# Learned estimates of DFT results for possibly hypothetical materials (not first-principles results)

ML-DD-r2SCANH with spin-orbit coupling predicts that O8 Tl1 V3 (space group C2/c, No. 15) has a smallest vertical gap relative to the band gap Eg, both from DD-r2SCANH of 0.06 eV. ML-DD-r2SCANH with spin-orbit coupling predicts that GdY2CoI8 (space group P-1) has a smallest vertical gap relative to the band gap Eg, both from DD-r2SCANH of 0.03 eV. ML-DD-r2SCANH with spin-orbit coupling predicts that Ca3SrSe4 (space group P4/mmm) has a smallest vertical gap relative to the band gap Eg, both from DD-r2SCANH of 0.03 eV. ML-DD-r2SCANH with spin-orbit coupling gives As2(SO3)2(SO4) (space group C2/c) a smallest vertical gap relative to the band gap Eg, both from DD-r2SCANH of 0.07 eV.